Learned estimates of DFT results for known or invented materials (not calculations)

When tetragonal intermetallic LaMn₂SnBi (space group P4/nmm) is calculated with ML-r2SCAN, the spectral width of the indefinite-permittivity range is 0.00 eV.
We ran ML-r2SCAN+rVV10 on Sm3GeN2 (space group Pmmn) and found that its spectral width of the indefinite-permittivity range is 0.32 eV.
We ran ML-r2SCAN+rVV10 on tetragonal Bi₂AgCaBaSb (space group I4mm) and found that its spectral width of the indefinite-permittivity range is 0.75 eV.
We ran ML-r2SCAN on Sc2RhGeSn (space group C2/m) and found that its spectral width of the indefinite-permittivity range is 0.00 eV.